Rough figures, taken from calculations and perturbed at random.

Note that the approximate HSE06 hybrid DFT metastable transition level above valence band (+6/+5) for a F substitutional on O next to a C substitutional on O (FO–CO) in hafnia (Pca2_1, #29) (remark: the host may rearrange around C_O–F_O(+5); C_O–F_O(+5) may not be converged) is 1.34 eV.
In this work, the metastable transition level above valence band (-1/-2) for C on O's site next to Mg on Hf's site in monoclinic HfO2 (P21/c) at the approximate PBE0 level is about 4.09 eV.
The approximate r2SCAN meta-GGA result for the metastable transition level above valence band (0/-1) of Si on Al's site next to Si on Al's site in alpha-Al2O3 (R-3c) is 5.6 eV.
The metastable transition level above valence band (+3/+2) that approximate HSE06 hybrid DFT assigns to a N substitutional on O next to a F substitutional on O (NO–FO) in wurtzite zinc(II) oxide is 0.29 eV.
Next is Cu in an interstitial position next to a C substitutional on O (Cu_i–C_O) in monoclinic hafnia (remark: a level of C_O–Cu_i may be missing), where approximate HSE06 hybrid DFT puts the metastable transition level above valence band (+3/+2) at about 2.26 eV.
Going by approximate r2SCAN meta-GGA, the metastable transition level above valence band (-1/-2) for an As vacancy next to a Si substitutional on As (VAs–SiAs) in cubic gallium(III) arsenide should be 1.1 eV.
Approximate HSE06 hybrid DFT puts the metastable transition level above valence band (+1/0) for H in an interstitial position next to an O-on-N antisite defect (H_i–O_N) in sinoite (disilicon dinitride oxide) at 0.6 eV.
We report the approximate HSE06 hybrid DFT metastable transition level above valence band (0/-1) for an O interstitial next to a F substitutional on O (O_i–F_O) in corundum (aluminum oxide) (remark: F_O–O_i(0) has rearranged away from the named sites; F_O–O_i(-1) has rearranged away from the named sites) as 2.44 eV.
